Values estimated by a neural network for known or invented materials.

crystal  space group  system  functional  remark  (0/-) acceptor level above the valence band [eV]
Zn₃Se₂S  Cc  Co on the Zn site  ML-HSE06  further charges may be stable  2.41
AlAsO₄  C222₁  Ti on the Al site  ML-HSE06  further charges may be stable  5.54
MgZn2Te3  Cc  Li on Zn's site  ML-r2SCAN+rVV10 with HSE06 band edges  further charges may be stable  0.11
Ag₂CaSnSeS₃  Cm  missing Ag atom  ML-HSE06  further charges may be stable  0.10